Estimates, from a fitted model

# ML-estimated coefficient of thermal conductivity [W/m·K]; ML-estimated volume per atom [Å³]; ML-estimated modulus of compression [GPa]; ML-estimated fusion temperature [kelvins]
RbCoO₂: 5.2 16.26 62 1400
ZrCoP: 10 13.98 188 2100
AgBeBi: 15 19.71 66 860
CrOS₃: 3.4 19.48 27.3 790
HNdS: 3.4 17.05 87 1800
BaBiPbS₃F: 0.71 25.3 38.2 1200
CeCu₂Sn₂: 18 20.9 79 1300
Zr₃Sb₄Pd₃: 3.0 20.1 116 1700
Cu₃GeO₅: 5.6 11.35 93 1400
Y₃Ti₂BO₁₀: 2.5 11.58 165 1900
NbVSn: 5.8 17.44 152 1700
Cu₃NbS₂.₆₁Se₁.₃₉: 2.9 20.9 43.6 1300
BaGeSe3: 0.71 29.6 27.8 1200
ZnAsSe3: 1.3 24.2 31.9 830
KYb(TeO4)2: 3.4 14.09 81 1500
Lu₃AlO₆: 5.0 12.54 171 2500
Sc₀.₃Ho₁.₇Ge₂O₇: 3.1 12.86 157 1900
aluminum monoselenide: 14 24.3 30.1 1400
chromium tritelluride: 4.2 26.8 38.9 1000
Lu5Ge2S2: 6.4 21.6 93 2000
Sr₄ErRh₃O₁₀: 1.9 13.34 133 1900
Ca4ScB3O10: 2.6 11.94 101 1700
Eu₆Hg₂PbS₃O₁₀: 2.1 16.84 103 1600
BaBO2 (R-3m): 2.9 15.61 66 1600
RbY(WS₄)₂: 1.5 26.1 23.5 1200
Zr₅ReSb₃: 6.0 21.0 126 2200
Na3In2As3: 1.8 25.0 34.1 1100
BaH₂C₂Cl₆: 0.9 21.2 14.9 470
Ba₀.₅₁₇₂Sr₁.₂₀₆₈H₂.₄₄₇I: 1.5 22.0 27.7 1100
FeAgMo₂O₈ (C2/c): 1.7 13.42 87 1200
BaZr₂Pb₀.₂Sr₀.₈O₆: 2.7 14.37 149 2500
Sr0.3Ca1.7Ge: 1.2 29.0 39.1 1500